According to ML-r2SCAN+D3, a-Te82Ge8Se8Si2 (remark: a learned potential made the glass) has a formation energy per atom of 0.1 eV per atom. At the ML-DFT-r2SCAN level, orthorhombic Ni8Ca in No. 71 shows a predicted band-gap energy of 0.0 eV. According to ML-DFT-r2SCAN, CaRh8Al4 in P-31c has a ħω_p of 3.1 eV. According to ML-DFT-r2SCAN, aluminum containing dissolved gold at 400 kelvin has a free energy change per solute atom on segregation from the bulk to grain boundaries of -0.5 eV. At the ML-DFT-HSE06 level, trigonal Na2Li2UO4 in No. 150 shows a predicted band-gap energy of 2.3 eV. According to ML-DFT-r2SCAN, amorphous HfO2 with a crystalline AgHf metal gate (remark: a learned potential made the glass) has a work of adhesion Wad for rigid separation of 3.0 J/m2. According to ML-r2SCAN+rVV10, the (01-12) surface plane of rhombohedral PrYTe2 in No. 166 has a surface formation energy of 0.7 J/m2. At the ML-r2SCAN with HSE06 band edges level, the H-terminated diamond (001)–CaAg interface (remark: this method failed a lab check) shows an n-type barrier height of 3.4 eV. At the ML-DFT-r2SCAN level, tetragonal Sm4Co3Ga16 in No. 123 shows a ħω_p of 2.7 eV. At the ML model of the study of adsorption in HSE06+D4 (starting from r2SCAN's structures) level, the (001) surface of ThSi in I41/amd shows a H adsorption energy (HSE06+D4) of -0.5 eV. At the ML-r2SCAN+rVV10 level, the Pb (100)/monolayer MoSSe (Se side down) junction shows a work of adhesion W_adh for rigid separation of 0.4 J/m2. At the ML-DFT-r2SCAN level, tetragonal As8Sc3Al4HfO24 in No. 83 shows a B0 of 91 GPa. According to ML-r2SCAN+U and HSE06, monoclinic BaMgFeP2O8 in No. 9 has an ε∞ of 2.8. At the ML-r2SCAN+rVV10 level, orthorhombic K2Cd2Te2Se in No. 55 shows a shear modulus μ of 12 GPa. At the ML-r2SCAN+rVV10 level, CuHAsO4·H2O in P-1 shows a hole effective mass mp* of 14 m_e. According to ML-r2SCAN+rVV10, fcc Ag (100) deposited on trigonal Li2ZrF6 (10-10) (remark: this method failed a lab check) has a work of separation of 0.3 J/m2.